Estimated by a model fitted to DFT

## SrNbO<sub>3</sub>(101) (Pnma) on a Si(100) (Fd-3m) substrate
ML-predicted r²SCAN+rVV10 results
remark: this method failed a lab check: work of separation
work of interfacial separation: 2.3 J/m^2

## BaPd(010) (Cmcm) on a Co(0001) (P6<sub>3</sub>/mmc) substrate
ML-predicted r²SCAN+rVV10 results
work of interfacial separation: 1.7 J/m^2

## Ni(001) on CoSi(110) (FeSi structure)
ML-predicted r²SCAN+rVV10 results
remark: this method has passed no lab check, and failed one on pairs that react
work of separation (WoS): 4.2 J/m^2

## ScB<sub>2</sub>(10-11) (P6/mmm) on a Ni<sub>3</sub>S<sub>2</sub>(10-11) (R32) substrate
ML-predicted r²SCAN+rVV10 results
work of interfacial separation: 2.5 J/m^2

## YGe<sub>3</sub>(010) (Cmcm) on a Nb<sub>3</sub>Te(100) (Pm-3n) substrate
ML-predicted r²SCAN+rVV10 results
work of interfacial separation: 3.3 J/m^2

## Bi<sub>2</sub>Ti<sub>4</sub>O<sub>11</sub>(100) (C2/c) on a SnO(001) (P4/nmm) substrate
ML-predicted r²SCAN+rVV10 results
work of interfacial separation: 0.2 J/m^2

## Pt<sub>2</sub>Si(100) (I4/mmm) on a Li<sub>3</sub>TaO<sub>4</sub>(001) (C2/c) substrate
ML-predicted r²SCAN+rVV10 results
remark: this method failed a lab check: work of separation
work of interfacial separation: 0.9 J/m^2

## Ca(111) (Fm-3m) on a Nb<sub>3</sub>Si<sub>2</sub>(110) (P4/mbm) substrate
ML-predicted r²SCAN+rVV10 results
work of interfacial separation: 2.3 J/m^2

## Pca21 PtGeSe(010) on P4/nmm PbClF(001)
ML-predicted r²SCAN+rVV10 results
work of interfacial separation: 0.5 J/m^2

## NiSb(10-10) (P6<sub>3</sub>/mmc) on an Ag(111) (Fm-3m) substrate
ML-predicted r²SCAN+rVV10 results
work of interfacial separation: 1.4 J/m^2

## P4/mmm NbIr(100) on Pm-3m LaMg(110)
ML-predicted r²SCAN+rVV10 results
work of interfacial separation: 3.8 J/m^2

## Zn(0001) (P6<sub>3</sub>/mmc) on a KErS<sub>2</sub>(0001) (R-3m) substrate
ML-predicted r²SCAN+rVV10 results
remark: this method failed a lab check: work of separation
work of interfacial separation: 0.3 J/m^2